# ML estimates for materials that may not exist

At the ML-r2SCAN level, the (112) face of Ta4B3 [Pmmm] shows a surface energy per unit area of 3.43 J/m^2.
At the ML-r2SCAN+rVV10 level, the (001) face of Sc4S4Se [C2/m] shows a surface energy per unit area of 0.74 J/m^2.
According to ML-r2SCAN, the (03-1) surface of La2NdAl2Bi4Au [P-1] has a surface energy per unit area of 0.66 J/m^2.
According to ML-r2SCAN+rVV10, the (001) surface of NbV3S8 [Cm] has a surface energy per unit area of 0.16 J/m^2.
At the ML-r2SCAN level, the (210) face of Mo3TiCa4O12 [P4/mmm] shows a surface energy per unit area of 1.41 J/m^2.
At the ML-r2SCAN level, the (103) surface of SrPd2As2 [I4/mmm] shows a surface energy per unit area of 0.60 J/m^2.
At the ML-r2SCAN+rVV10 level, the (210) face of TiRbO3 [Pm-3m] shows a surface energy per unit area of 0.47 J/m^2.
According to ML-r2SCAN, the (01-18) face of ReHfC2 [R-3m] has a surface energy per unit area of 1.71 J/m^2.
According to ML-PBEsol, the (130) face of Sc3GeN [Cmcm] has a surface energy per unit area of 1.33 J/m^2.
At the ML-r2SCAN+rVV10 level, the (101) surface of AgCuOS [P21/m] shows a surface energy per unit area of 0.58 J/m^2.
At the ML-r2SCAN+rVV10 level, the (103) face of AuLaSb2 [I4/mmm] shows a surface energy per unit area of 0.90 J/m^2.
According to ML-r2SCAN+rVV10, the (11-23) face of SnPbS2 [R-3m] has a surface energy per unit area of 0.35 J/m^2.